Crystal & Functional & Electron barrier [eV] \\
\hline
Os (0001) deposited on PbWO4 (101) & ML-r2SCAN+rVV10 with HSE06 band edges & 1.98 \\
Mo (110) deposited on AlN (11−20) & ML-r2SCAN+rVV10 with HSE06 band edges & 2.68 \\
Ga (010) deposited on BaSO4 (100) & ML-r2SCAN+rVV10 with HSE06 band edges & 3.21 \\
Ce(001) on Pb-ended PbTiO3(100) (tetragonal perovskite structure) & ML-r2SCAN+rVV10 with HSE06 band edges & 0.52 \\
Al(001) on ZrO2(110) (polar orthorhombic hafnia structure) & ML-r2SCAN+rVV10 with HSE06 band edges & 1.30 \\
Zr(0001) on SiC(11−20) (4H structure) & ML-r2SCAN+rVV10 with HSE06 band edges & 1.35 \\
AgMg(110) on KCl(110) (rock salt structure) & ML-r2SCAN+rVV10 with HSE06 band edges & 2.03 \\
Be (0001) deposited on β-silicon nitride-type Si3N4 (10−10) & ML-r2SCAN+rVV10 with HSE06 band edges & 3.36 \\
Co (0001) deposited on NaTaO3 (001) & ML-r2SCAN+rVV10 with HSE06 band edges & 0.28 \\
Mo(110) on YOF(0001) (rhombohedral oxyfluoride structure) & ML-r2SCAN+rVV10 with HSE06 band edges & 2.55 \\
Ni (111) deposited on SnO (001) & ML-r2SCAN+rVV10 with HSE06 band edges & -0.21 \\
Zn (0001) deposited on Sn-terminated CaSnO3 (010) & ML-r2SCAN+rVV10 with HSE06 band edges & 1.14 \\
Sn (100) deposited on LaPO4 (001) & ML-r2SCAN+rVV10 with HSE06 band edges & 3.18 \\
Pt (111) deposited on LiNbO3 (11−20) & ML-r2SCAN+rVV10 with HSE06 band edges & 1.52 \\
Pd (001) deposited on LiAlO2 (100) & ML-r2SCAN+rVV10 with HSE06 band edges & 2.80 \\
Pd (001) deposited on CaWO4 (112) & ML-r2SCAN+rVV10 with HSE06 band edges & 1.91 \\
Ir(111) on ZnWO4(010) (wolframite structure) & ML-r2SCAN+rVV10 with HSE06 band edges & 0.87 \\
Re (0001) deposited on BaO-terminated BaZrO3 (001) & ML-r2SCAN+rVV10 with HSE06 band edges & 1.52 \\
NiAl (110) deposited on MgAl2O4 (001) & ML-r2SCAN+rVV10 with HSE06 band edges & 3.29 \\
Re (0001) deposited on LaAlO3 (10−10) & ML-r2SCAN+rVV10 with HSE06 band edges & 1.87 \\
TiAl (101) deposited on layered boron nitride-type BN (0001) & ML-r2SCAN+rVV10 with HSE06 band edges & 3.11 \\
Pd (001) deposited on LaGaO3 (100) & ML-r2SCAN+rVV10 with HSE06 band edges & 2.60 \\
CuPd (110) deposited on YAlO3 (100) & ML-r2SCAN+rVV10 with HSE06 band edges & 3.72 \\
NiAl (110) deposited on Na2O (110) & ML-r2SCAN+rVV10 with HSE06 band edges & 0.29 \\
CoAl (110) deposited on La2O3 (0001) & ML-r2SCAN+rVV10 with HSE06 band edges & 2.12 \\
Pt3Sn (111) deposited on baddeleyite-type ZrO2 (−111) & ML-r2SCAN+rVV10 with HSE06 band edges & 2.02 \\
Pb (001) deposited on Hf-terminated SrHfO3 (010) & ML-r2SCAN+rVV10 with HSE06 band edges & 2.48 \\
Re (0001) deposited on ZnF2 (110) & ML-r2SCAN+rVV10 with HSE06 band edges & 1.77 \\
Bi (0001) deposited on LaScO3 (100) & ML-r2SCAN+rVV10 with HSE06 band edges & 2.97 \\
Tl (0001) deposited on CaTiO3 (001) & ML-r2SCAN+rVV10 with HSE06 band edges & 0.26 \\
Rh(001) on Ga2O3(11−20) (corundum structure) & ML-r2SCAN+rVV10 with HSE06 band edges & 1.15 \\
Al3Sc (111) deposited on SnO2 (100) & ML-r2SCAN+rVV10 with HSE06 band edges & -0.62 \\